According to ML-DFT-r2SCAN, Ca4 La1 Mg3 Sr3 (P-1) has an interband ε2 (0.75 eV) of 48.
According to ML-DFT-r2SCAN, Cd3 Rh1 Sc1 (Pm-3m) has a Debye temperature of 270 K.
At the ML-DFT-r2SCAN level, B6 Pt1 Zr4 (Cmmm) shows an elastic constant (C11) of 428 GPa.
According to ML-r2SCAN+U, Fe11 O16 (P2/m) has an electron density of states mass of 3 m_e.
According to ML-r2SCAN with spin–orbit coupling, Sr2TeSe (Pmc21) has a conduction spin splitting coefficient α of 0.082 eV Å.
According to ML-DFT-r2SCAN, Co1 Rh1 Ti1 (P4/nmm) has a size of the spin polarisation at Fermi level of 30 %.
At the ML-r2SCAN+U and HSE06 level, CaNiRuO4 (Imma) shows a total infrared intensity of 4948 km/mol.
At the ML-DFT-r2SCAN level, Co1 Zn2 (R3) shows a lead of parallel spins over the best other order of -1 meV per magnetic atom.